formula	symmetry	case	method	ionisation energy [eV]
MnWO4	I4_1md	(100) slab, from the bulk band edges	ML-r²SCAN+U	6.1
La2MnS4	Cmc2_1	(310) slab, from the bulk band edges	ML-HSE06	5.5
RbSbF6	Fm-3m	(100) slab, from the bulk band edges	ML-HSE06	11.2
CsNH2	P2_1/m	(010) slab, from the bulk band edges	ML-HSE06	3.7
C15H9I2N	P-1	(001) slab, from the bulk band edges	ML-r²SCAN+rVV10	5.2
PbTcO4Br	C2/m	(001) slab, from the bulk band edges	ML-r2SCAN	7.5
Mg3TiO5	C2	(100) slab, from the bulk band edges	ML-r2SCAN	6.0
MnZrO3	Pnma	(101) surface, from the bulk band edges	ML-r²SCAN+U	5.3
K2Mg2Si2O7	P-31m	(0001) slab, from the bulk band edges	ML-HSE06	5.3
YGaO3	R-3c	(10-11) slab, from the bulk band edges	ML-r2SCAN	6.4
La2SrO3F2	Cccm	(131) slab, from the bulk band edges	ML-HSE06	5.5
Cd4Nb2O9	P2_1/c	(10-3) slab, from the bulk band edges	ML-HSE06	7.6
GeOSe	C2	(112) slab, from the bulk band edges	ML-r2SCAN	6.7
LaAuTe2	Pbcm	(010) slab, from the bulk band edges	ML-HSE06	5.2
LaIn3O6	P2_1/c	(210) slab, from the bulk band edges	ML-HSE06	7.1
SrAlScTe4	P2/m	(001) surface, from the bulk band edges	ML-r²SCAN+rVV10	3.0
Cd2OS	I-42d	(110) slab, from the bulk band edges	ML-HSE06	6.5
RaWO4	I4_1/amd	(101) slab, from the bulk band edges	ML-HSE06	6.4
Ca2Ge3O8	C2/m	(110) slab, from the bulk band edges	ML-HSE06	7.8
Mo2B2O9	P2_1/c	(100) slab, from the bulk band edges	ML-HSE06	9.4
Na3Y2TiSe6	P-3m1	(0001) surface, from the bulk band edges	ML-HSE06	2.6
Li2PbSiS4	I-42m	(105) slab, from the bulk band edges	ML-HSE06	6.1
Ba2RuF8	C2/m	(110) slab, from the bulk band edges	ML-HSE06	6.6
KNH2	C222	(011) surface, from the bulk band edges	ML-r2SCAN	3.4